| Formula | Space group | System | Theory | Remark | Result |
|---|---|---|---|---|---|
| CaTeO4 (calcium tellurate) | I41/a, No. 88 | O diffusion via vacancies, ion charge: -2, path: the easiest | ML-r2SCAN on a learned potential's paths | - | migration barrier 0.7 eV |
| ScZrB2N | R3m, No. 160 | scandium–boron anti-site defect pair, charge: 0 | ML-r²SCAN | - | energy to exchange two nearby atoms 8.7 eV |
| AlGe3N5 | Pmn21, No. 31 | (010) surface plane | ML-r²SCAN | - | ionization potential 6.1 eV |
| aluminum scandium oxynitride glass (Al0.77Sc0.23O0.6N0.6) | - | - | ML-r2SCAN with HSE06's shift | a learned potential made the glass; this method failed a lab check | predicted Tauc gap 4.2 eV |
| DyFeO3 (dysprosium ferrite) | Pm-3m, No. 221 | (221) surface plane | ML-r²SCAN | 4f levels left out | ionization potential 5.6 eV |
| TiAl(101) on a wurtzite-structured BeO(10−10) substrate | - | - | ML-r2SCAN+rVV10 with HSE06 band edges | - | electron barrier 4.8 eV |
| Sr2ScNbO6 | P21/c, No. 14 | W replacing Nb | ML-r2SCAN with HSE06 band edges | further charges may be stable | transition level above valence band (+1/0) 3.9 eV |
| amorphous Fe54B46 | - | - | ML-r²SCAN | a learned potential made the glass | density 6.7 g/cm³ |
| YZn7Cr3Pd29 | R3, No. 146 | - | ML-r²SCAN | - | resistivity at 300 K 55 μΩ cm |
| ZnC | P63/mmc, No. 194 | (0001) surface plane | ML-GGA-PBEsol | - | work function 4.3 eV |
| Sn2TeSe | Pm, No. 6 | - | ML-HSEsol | without LO-TO splitting | top optical phonon 149 cm⁻¹ |
| Rb3NbTe4 | P-1, No. 2 | - | ML-HSE | - | predicted band gap 1.8 eV |